Surrogate-model predictions

[surrogate r2SCAN+rVV10] CrB(111) grown on Ac(110): ideal work of separation (W_sep) = 2.63 J/m²
[surrogate r2SCAN+rVV10] MgB₂(10-11) grown on AuZn(100): ideal work of separation (W_sep) = 2.44 J/m²
[surrogate r2SCAN+rVV10] Sr(10-11) grown on In(001): ideal work of separation (W_sep) = 1.41 J/m²
[surrogate r2SCAN+rVV10] Fm-3m PrH2(110) on Fm-3m PbTe(110) (remark: this method failed a lab check: work of separation): ideal work of separation (W_sep) = 0.97 J/m²
[surrogate r2SCAN+rVV10] LiCoO₂(10-14) grown on RuTe₂(100): ideal work of separation (W_sep) = 0.64 J/m²
[surrogate r2SCAN+rVV10] Ta₃Al₂C(110) grown on Pb₃O₄(100) (remark: this method failed a lab check: work of separation): ideal work of separation (W_sep) = 3.8 J/m²
[surrogate r2SCAN+rVV10] CaGeN₂(001) grown on AgCl(100): ideal work of separation (W_sep) = 1.09 J/m²
[surrogate r2SCAN+rVV10] Mo₃Al₂C(110) grown on YZn(110): ideal work of separation (W_sep) = 3.36 J/m²
[surrogate r2SCAN+rVV10] rutile-structured ZnF₂(110) with a Cu(001) overlayer (remark: this method failed a lab check: a work of adhesion's change between two substrates): separation work = 0.74 J/m²
[surrogate r2SCAN+rVV10] V₃B₄(112) grown on WSe₂(0001) (remark: this method failed a lab check: work of separation): ideal work of separation (W_sep) = 0.57 J/m²
[surrogate r2SCAN+rVV10] Gd₂BiO₂(001) grown on ilmenite-type CaSnO₃(0001) (remark: this method failed a lab check: work of separation): ideal work of separation (W_sep) = 1.89 J/m²
[surrogate r2SCAN+rVV10] BaSnO₃(100) grown on BiOBr(001): ideal work of separation (W_sep) = 0.43 J/m²
[surrogate r2SCAN+rVV10] Pm-3m TmIn3(110) on P-3m1 HfSe2(0001) (remark: this method failed a lab check: work of separation): ideal work of separation (W_sep) = 0.9 J/m²
[surrogate r2SCAN+rVV10] Hf(0001) on GeO2(110) (rutile structure) (remark: this method failed a lab check: a work of adhesion's change between two substrates): separation work = 3.16 J/m²
[surrogate r2SCAN+rVV10] Nb₃Te(110) grown on ScNiBi(110) (remark: this method failed a lab check: work of separation): ideal work of separation (W_sep) = 3.02 J/m²
[surrogate r2SCAN+rVV10] Mo₃Ga(100) grown on Ta₅Ge₃(110): ideal work of separation (W_sep) = 4.7 J/m²
[surrogate r2SCAN+rVV10] TaTe₂(20-1) grown on Ti₃O(10-11): ideal work of separation (W_sep) = 1.96 J/m²
[surrogate r2SCAN+rVV10] Zr₃Te(110) grown on LaMg(110): ideal work of separation (W_sep) = 2.41 J/m²
[surrogate r2SCAN+rVV10] MoSi₂(110) grown on Ta(100): ideal work of separation (W_sep) = 4.35 J/m²
[surrogate r2SCAN+rVV10] Al(100) grown on Ba₃V₂O₈(01-15) (remark: this method failed a lab check: work of separation): ideal work of separation (W_sep) = 0.9 J/m²
[surrogate r2SCAN+rVV10] Sr(10-10) grown on Dy(0001): ideal work of separation (W_sep) = 1.26 J/m²
[surrogate r2SCAN+rVV10] P63mc MoN(10-10) on P-3m1 TiS2(0001) (remark: this method failed a lab check: work of separation): ideal work of separation (W_sep) = 1.2 J/m²
[surrogate r2SCAN+rVV10] rutile-structured OsO₂(101) with a Sn(100) overlayer (remark: this method has passed no lab check, and failed one on pairs that react): separation work = 1.33 J/m²
[surrogate r2SCAN+rVV10] ZrRh₃(110) grown on rhombohedral LaAlO₃(10-14) (remark: this method failed a lab check: work of separation): ideal work of separation (W_sep) = 2.05 J/m²
[surrogate r2SCAN+rVV10] LaSn₃(111) grown on ZnO(0001)B (remark: this method failed a lab check: work of separation): ideal work of separation (W_sep) = 2.08 J/m²
[surrogate r2SCAN+rVV10] Co₂MnGa(110) grown on GaAs(110) (remark: this method failed a lab check: work of separation): ideal work of separation (W_sep) = 2.22 J/m²
[surrogate r2SCAN+rVV10] NiB(111) grown on Pr₂O₂S(0001) (remark: this method failed a lab check: work of separation): ideal work of separation (W_sep) = 1.22 J/m²
[surrogate r2SCAN+rVV10] Ti₅Si₃(0001) grown on Bi₂Ir₂O₇(111): ideal work of separation (W_sep) = 4.32 J/m²
[surrogate r2SCAN+rVV10] TiAl(001) grown on cubic ZnS(110) (remark: this method failed a lab check: work of separation): ideal work of separation (W_sep) = 2.81 J/m²
[surrogate r2SCAN+rVV10] Pbcn W2C(101) on P21/m Ir4Si5(100): ideal work of separation (W_sep) = 4.14 J/m²
[surrogate r2SCAN+rVV10] LaSn₃(100) grown on Ag₂ZnSnS₄(001) (remark: this method failed a lab check: work of separation): ideal work of separation (W_sep) = 1.31 J/m²
[surrogate r2SCAN+rVV10] Hf₃Al₃C₅(0001) grown on Co₂FeSi(111): ideal work of separation (W_sep) = 4.04 J/m²